Q: What does ML-r2SCAN+U give for Ca2NiTa2O8 [#15] (remark: without LO-TO splitting)?
A: The highest zone-center phonon frequency is 849 cm⁻¹.

Task: estimate the ML-r2SCAN result for Cs4AgPO4 [#14] (remark: without LO-TO splitting).
Answer: highest zone-center phonon frequency 1021 cm⁻¹

Q: What does ML-r2SCAN give for BaBi2Se2S2 [#227] (remark: without LO-TO splitting)?
A: The highest zone-center phonon frequency is 242 cm⁻¹.

Task: estimate the ML-r2SCAN+U result for Ba3NiNb2O9 [#164] (remark: without LO-TO splitting).
Answer: highest zone-center phonon frequency 800 cm⁻¹

Task: estimate the ML-r2SCAN+rVV10 result for Mg2SnSe4 [#82] (remark: without LO-TO splitting).
Answer: highest zone-center phonon frequency 295 cm⁻¹

Q: What does ML-r2SCAN give for K2Pd(SeO4)2 [#2] (remark: without LO-TO splitting)?
A: The highest zone-center phonon frequency is 928 cm⁻¹.

Q: What does ML-r2SCAN+U give for TiV5(PO4)6 [P1] (remark: without LO-TO splitting)?
A: The highest zone-center phonon frequency is 1190 cm⁻¹.

Task: estimate the ML-r2SCAN+rVV10 result for C22H28Cl6O2Sn2 [#2] (remark: without LO-TO splitting).
Answer: highest zone-center phonon frequency 3264 cm⁻¹

Q: What does ML-r2SCAN give for SrAg2SnF8 [#10] (remark: without LO-TO splitting)?
A: The highest zone-center phonon frequency is 541 cm⁻¹.

Task: estimate the ML-r2SCAN+U result for Sr4FePdO8 [#65] (remark: without LO-TO splitting).
Answer: highest zone-center phonon frequency 669 cm⁻¹

Q: What does ML-r2SCAN+rVV10 give for K2Na3SiP3 [Pnma] (remark: without LO-TO splitting)?
A: The highest zone-center phonon frequency is 487 cm⁻¹.

Q: What does ML-r2SCAN give for Mn2Zn3As10 [#9] (remark: without LO-TO splitting)?
A: The highest zone-center phonon frequency is 279 cm⁻¹.

Task: estimate the ML-r2SCAN result for Ra2Cu(BO3)2 [#102] (remark: without LO-TO splitting).
Answer: highest zone-center phonon frequency 1309 cm⁻¹

Task: estimate the ML-r2SCAN result for Ba2BiO6 [P63mc] (remark: without LO-TO splitting).
Answer: highest zone-center phonon frequency 746 cm⁻¹

Task: estimate the ML-PBE0 result for ZrTi7V16O56 [#148] (remark: without LO-TO splitting).
Answer: highest zone-center phonon frequency 1103 cm⁻¹

Q: What does ML-r2SCAN+rVV10 give for Ca6Ag2SnTe3 [C2/m] (remark: without LO-TO splitting)?
A: The highest zone-center phonon frequency is 204 cm⁻¹.

Q: What does ML-r2SCAN+U+rVV10 give for BeV2CoF15 [P21/c] (remark: without LO-TO splitting)?
A: The highest zone-center phonon frequency is 952 cm⁻¹.

Task: estimate the ML-r2SCAN result for Li2BeF4 [#87] (remark: without LO-TO splitting).
Answer: highest zone-center phonon frequency 875 cm⁻¹

Q: What does ML-r2SCAN give for Mg4ZnS5 [#4] (remark: without LO-TO splitting)?
A: The highest zone-center phonon frequency is 369 cm⁻¹.

Q: What does ML-r2SCAN give for Sc3MgCd4 [#229] (remark: without LO-TO splitting)?
A: The highest zone-center phonon frequency is 226 cm⁻¹.

Task: estimate the ML-r2SCAN result for Na3Ta2SbO9 [#164] (remark: without LO-TO splitting).
Answer: highest zone-center phonon frequency 941 cm⁻¹

Q: What does ML-r2SCAN give for V(SeO3)F [#4] (remark: without LO-TO splitting)?
A: The highest zone-center phonon frequency is 898 cm⁻¹.

Task: estimate the ML-r2SCAN result for Cr3CuSiS7 [P63] (remark: without LO-TO splitting).
Answer: highest zone-center phonon frequency 529 cm⁻¹

Q: What does ML-r2SCAN give for Sr7Ru4Se19 [C2/m] (remark: without LO-TO splitting)?
A: The highest zone-center phonon frequency is 291 cm⁻¹.

Task: estimate the ML-r2SCAN+rVV10 result for Ba3TeS2 [#164] (remark: without LO-TO splitting).
Answer: highest zone-center phonon frequency 215 cm⁻¹

Task: estimate the ML-PBE0 result for Mg8Cr15GaO32 [#166] (remark: without LO-TO splitting).
Answer: highest zone-center phonon frequency 706 cm⁻¹

Task: estimate the ML-HSEsol result for Tc2GaInGeSi [#99] (remark: without LO-TO splitting).
Answer: highest zone-center phonon frequency 388 cm⁻¹

Task: estimate the ML-r2SCAN+rVV10 result for AgCu2PS4 [#31] (remark: without LO-TO splitting).
Answer: highest zone-center phonon frequency 512 cm⁻¹

Q: What does ML-r2SCAN give for Rb2PbU3O12 [R-3m] (remark: without LO-TO splitting)?
A: The highest zone-center phonon frequency is 812 cm⁻¹.

Q: What does ML-r2SCAN give for SrTiO3 [#15] (remark: without LO-TO splitting)?
A: The highest zone-center phonon frequency is 879 cm⁻¹.

Task: estimate the ML-r2SCAN result for PdF2 [Pa-3] (remark: without LO-TO splitting).
Answer: highest zone-center phonon frequency 407 cm⁻¹

Q: What does ML-r2SCAN give for Zn2TaN3 [Imm2] (remark: without LO-TO splitting)?
A: The highest zone-center phonon frequency is 820 cm⁻¹.